Approximate values: calculated results with some random noise added.

Going by approximate r2SCAN (VASP, relaxed), the impurity segregation energy from the bulk for a-Ti₀.₅₀Si₀.₅₀/Si (contact sample 14, dopant: Sb_Si, plane 2, site 1, NN: 4 Si) should be -0.89 eV.
For As_Ge at the a-Ti₀.₅₀(Si,Ge)0.50/Si₀.₅Ge₀.₅ contact (plane 4, site 6, 2 Ge + 2 Si neighbours, wide sample 6), the impurity segregation energy from the bulk expected from approximate r2SCAN (VASP, unrelaxed, k points: 3) is -0.52 eV.
Next is As for Ge in plane 5 (site 3, with 2 Ge and 2 Si as neighbours) at a contact of amorphous Ti0.50(Si,Ge)0.50 on Si0.5Ge0.5, sample 22, where approximate r2SCAN (VASP, relaxed) puts the impurity segregation energy from the bulk at about -0.24 eV.
The entry for Sb for Si in plane 2 (site 1, with 4 Si as neighbours) at a contact of amorphous Pt0.50Si0.50 on Si, sample 1 records the approximate r2SCAN (VASP, unrelaxed, k points: 2, spin orbit: False) impurity segregation energy from the bulk as -0.6 eV.
Density functional theory with approximate r2SCAN (VASP, relaxed) puts the impurity segregation energy from the bulk for sample 4 of Si₀.₅Ge₀.₅ contacted by amorphous Ti₀.₅₀(Si,Ge)0.50 with the Si atom at site 1 of plane 5 (adjacent to 1 Ge and 3 Si) replaced by Sb at -0.31 eV.
In this work, the impurity segregation energy from the bulk for sample 10 of silicon contacted by amorphous Ti₀.₅₀Si₀.₅₀ with the Si atom at site 2 of plane 1 (adjacent to 2 Ti and 2 Si) replaced by Sn at the approximate r2SCAN (Ansatz, on VASP's structure, force limit: 0.01, spin orbit: False) level is -1.0 eV.
As for the S-doped a-Ti₀.₅₀(Si,Ge)0.50/Si₀.₅Ge₀.₅ contact (sample 2, dopant on Ge site 3 in plane 1, next to 3 Ti, 2 Ge and 1 Si), the impurity segregation energy from the bulk with approximate r2SCAN (VASP, relaxed, force limit: 0.01) comes out at about -2.14 eV.
Applied to the P-doped a-Ti₀.₅₀Si₀.₅₀/Si contact (wide-cell sample 1, dopant on Si site 8 in plane 4, with 4 Si neighbors), approximate HSE06 (VASP, unrelaxed) gives the impurity segregation energy from the bulk as about -0.30 eV.
Here the impurity segregation energy from the bulk for As for Si in plane 4 (site 1, with 4 Si as neighbours) at a contact of amorphous Mo0.33Si0.67 on Si, sample 1 is given by approximate r2SCAN (VASP, relaxed) as -0.2 eV.
Using approximate r2SCAN (VASP, relaxed), we find that the impurity segregation energy from the bulk for As for Si in plane 3 (site 1, with 4 Si as neighbours) at a contact of amorphous Co0.50Si0.50 on Si, sample 2 is about -1.02 eV.
The impurity segregation energy from the bulk for a-Ti₀.₅₀Si₀.₅₀/Si (contact sample 11, dopant: As_Si, plane 4, site 1, NN: 4 Si), according to approximate HSE06+SOC, is -0.3 eV.
The impurity segregation energy from the bulk that approximate HSE06+SOC assigns to In for Si in plane 4 (site 1, with 4 Si as neighbours) at a contact of amorphous Ti0.33Si0.67 on Si, sample 2 is -0.5 eV.
Property: impurity segregation energy from the bulk; system: B for Si in plane 3 (site 3, with 4 Si as neighbours) at a contact of amorphous Ti0.50(Si,Ge)0.50 on Si0.5Ge0.5, wide sample 6; approximate r2SCAN (VASP, relaxed) value: -0.14 eV.
What does approximate r2SCAN (VASP, relaxed) give for the impurity segregation energy from the bulk of B for Ge in plane 4 (site 3, with 1 Ge and 3 Si as neighbours) at a contact of amorphous Ti0.50(Si,Ge)0.50 on Si0.5Ge0.5, sample 6? -0.18 eV.
